Estimates from a network trained on simulations for known or invented materials (not calculations).

* Ce11Ni4Ge6 in C2/m: ML-r2SCAN meta-GGA predicted band gap E_g 0.00 eV